Surrogate-model predictions for real and hypothetical materials (not calculations)

Q: What does ML-r2SCAN+rVV10, averaged at 300 K give for B13H18C13SeClO8 (space group P21/c, monoclinic)?
A: The mean hole mass is 4 mₑ.

Q: What does ML-r2SCAN give for Sn3N4 (space group Fd-3m, cubic)?
A: The mean lattice thermal conductivity with one isotope of each element at 300 K by the Boltzmann equation in r2SCAN is 49 W/(m K).

Task: estimate the ML-r2SCAN result for a Zn/N-terminated diamond(001) stack.
Answer: interface energy 3.2 J/m²

Task: estimate the ML-r2SCAN+U+rVV10 on a learned potential's paths result for Na diffusion via vacancies in Cs2NaCoI6 (space group Immm, orthorhombic) (ion charge: 1, path: the easiest).
Answer: migration barrier 0.8 eV